# Surrogate-model predictions for materials that may not exist

CaCdBi2 (P4/nmm, no. 129)
functional: ML-r²SCAN+rVV10
predicted band gap: 0.0 eV